Estimates, from a fitted model

# ML-estimated index n
Pm1.8Sc0.2O3 [Im-3m] | 2.02
K2MgAlF7 [Imma] | 1.38
Li₂FeNO₅ | 1.88
Mg₄Be₃O₇ (magnesium beryllium oxide) | 1.71
CuH4Sr1.92Ba0.08Cl2O4 | 1.71
Fe₂NbO₆Y | 2.28
Cs2Bi6Sb2CO17 | 2.21
Na₃SIO₇ | 1.58
K₂NaInF₆ (potassium sodium indium fluoride) | 1.38
YAsO₃ [P2₁/m] | 2.01
Cu₂Si₂Hg₄WO₁₂ | 2.18
KSrH₃ (potassium strontium hydride) | 1.71
Ca₃Sr₂C₃O₁₁ | 1.65
Rb₆CaHPt₃Br₁₉ | 2.06
Li2Ge0.4C0.6O3 [C2/c] | 1.58
SnMoO₄ (tin molybdenum oxide) | 2.40
NiYB₃O₇ | 1.83
K₃Y₃Al₂F₁₈ (potassium yttrium aluminum fluoride) | 1.41
NaYMo₂O₈ | 1.99
Ni0.9384Fe0.0816O2 | 3.23
Al0.2B1.8S3 | 2.25
Tm2Se2S | 2.65
Li4Fe4Cl10O [C2/c] | 1.77
K2Ag4O3 | 2.18
ZnK₂H₁₂S₃O₁₆ | 1.49
N₂Rb₈ZnF₄ | 1.68
KNiH₃ (potassium nickel hydride) | 2.38
N8Si6Sm2Te3 | 2.49
BeSiAs₂ | 3.16
cesium hexafluorostannate | 1.44
Tl₂Mn₂Se₃O₁₂ | 1.87
ReH₄PO₄ | 1.68